Machine-learning estimates, not calculations

ML-HSE06 predicts that a pair made of a zinc-for-hafnium substitution and a silicon-for-oxygen substitution (ZnHf–SiO) in ordered Hf0.5Zr0.5O2 in Pc, No. 7 (an ordered alloy) has a binding energy (positive if they attract) (Si_O(+6) + Zn_Hf(-1) → Si_O–Zn_Hf(+5)) of 3.33 eV.
ML-HSE06 predicts that a pair made of a zirconium-for-aluminum substitution and a sulfur-for-oxygen substitution (ZrAl–SO) in sapphire (Al2O3) has a binding energy (positive if they attract) (S_O(0) + Zr_Al(+1) → S_O–Zr_Al(+1)) of 0.14 eV.
ML-estimated HSE06 gives a pair made of a calcium-for-cadmium substitution and an arsenic-for-cadmium substitution (CaCd–AsCd) in zinc-blende CdTe a binding energy (positive if they attract) (Fermi level at mid-gap) of 0.22 eV.
surrogate HSE06 gives Be on Zr's site next to Hf on Zr's site in monoclinic ZrO2 in P21/c a binding energy (positive if they attract) (Be_Zr(+2) + Hf_Zr(0) → Be_Zr–Hf_Zr(+2)) of 0.03 eV.
estimated HSE06 predicts that W on Zn's site next to Zr on Zn's site in ZnTe in F-43m has a binding energy (positive if they attract) (between neutral defects) of 0.36 eV.
ML-estimated HSE06 predicts that a pair made of a hafnium-for-indium substitution and a copper-for-indium substitution (HfIn–CuIn) in c-In2O3 has a binding energy (positive if they attract) (Cu_In(0) + Hf_In(+1) → Cu_In–Hf_In(+1)) of 0.14 eV.
ML-estimated HSE06 gives interstitial Fe next to interstitial Li in zinc-blende SiGe in F-43m (an ordered alloy) a binding energy (positive if they attract) (Fermi level at the conduction band's bottom) of 0.19 eV.
estimated HSE06 predicts that a pair made of a tellurium-for-silicon substitution and a gold-for-carbon substitution (TeSi–AuC) in 4H-SiC has a binding energy (positive if they attract) (between neutral defects) of 3.63 eV.
ML-HSE06 predicts that a pair made of a carbon interstitial and a phosphorus-for-silicon substitution (C(i)–P(Si)) in low quartz (SiO2) has a binding energy (positive if they attract) (P_Si(+1) + C_i(-2) → P_Si–C_i(-1)) of 3.65 eV.
ML-HSE06 gives a pair made of a boron vacancy defect and a tungsten-for-boron substitution (VB–WB) in c-BN a binding energy (positive if they attract) (Fermi level at the conduction band's bottom) of 1.36 eV.
ML-estimated HSE06 gives a pair made of a chlorine-for-oxygen substitution and an aluminum-for-scandium substitution (ClO–AlSc) in cubic Sc2O3 a binding energy (positive if they attract) (between neutral defects) of 1.05 eV.
estimated HSE06 predicts that a pair made of an aluminum vacancy defect and a gallium-for-nitrogen substitution (VAl–GaN) in w-AlN has a binding energy (positive if they attract) (between neutral defects) of 6.32 eV.